However they are worded, all statements below give machine-learned estimates of the named method's results, not calculations or measurements. Some random noise has been added.

We consider the nearest-neighbour pair of Re occupying one Si site and the Cu-on-Si substitution in α-quartz SiO2, for which the surrogate HSE06 binding energy (cost of moving the two defects far apart, all species neutral) is 3.5 eV.
For a defect pair in WSe2 (P63/mmc) with Te at a site normally held by Se next to interstitial Cu, the surrogate HSE06 pair stabilization energy (energy saved by combining two neutral defects into a neutral complex) is about 0.1 eV.
The surrogate r2SCAN data give the relaxed work of separation (cost per unit area of detaching the film, with the impurity on the more favourable face) for an overlayer of TiN(001) on Zr-ended orthorhombic perovskite-type SrZrO3(010) with 11.1 N atoms per square nanometre at the buried interface (remark: not checked against measurements) as 0.00 J/m2.
The surrogate HSE06 prediction for the neutral-state binding energy of an interstitial W atom and the La-on-Sn substitution side by side in SnO (P4/nmm) is about 0.5 eV.
We consider a film of Sr(111) on Ta2C(01-11) (anti-CdI2 structure) with H at an areal density of 10.0 nm^-2 at the interface (remark: this method has passed no lab check, and failed one on pairs that react), for which the surrogate r2SCAN+rVV10 work of separation is 1.62 J/m².
Turning to Sb at a site normally held by Si and Au at a site normally held by Si on neighbouring sites in Si (Fd-3m), the surrogate HSE06 association energy (energy released on pairing, with all species neutral) amounts to about 1.3 eV.
Using surrogate r2SCAN, we find that the interface segregation energy (referenced to the dopant inside the semiconductor, negative if the best interface site attracts it) for Mg on the Si sublattice at the plane of contact between ZrOs and Si(001) (remark: an idealized interface) is -2.73 eV.
For V(110) on Hf-ended SrHfO3(101) (orthorhombic perovskite structure) with N impurities at 1.1e15 cm⁻² where the two meet (remark: this method failed a lab check: a work of adhesion's change between two substrates), the surrogate r2SCAN+rVV10 relaxed film-substrate work of separation is 1.4 J/m².
For reference, the surrogate r2SCAN+rVV10 interfacial work of separation (both surfaces relaxed, impurity retained by the one that binds it more strongly) for the Sn(100)/polar orthorhombic hafnia-type ZrO2(210) junction incorporating 1.4e15 B atoms per square centimetre (remark: this method failed a lab check: a work of adhesion's change between two substrates) is 1.2 J/m².
Entry for the nearest-neighbour configuration of Fe occupying one Hf site and In occupying one Hf site in polar orthorhombic HfO2 (remark: all defects neutral): surrogate HSE06 defect-defect binding energy = 0.8 eV.
The surrogate HSE06 functional places the binding energy (energy released when two neutral defects form a neutral pair) for one Ti atom in place of a host Al atom adjacent to the Co_i defect in AlN (P63mc) at about 0.4 eV.
With exchange and correlation described by surrogate HSE06, the pair binding energy (neutral charge states, negative if unbound) for substitutional As on the O site immediately neighbouring one Te atom in place of a host O atom in monoclinic ZrO2 is 1.3 eV.
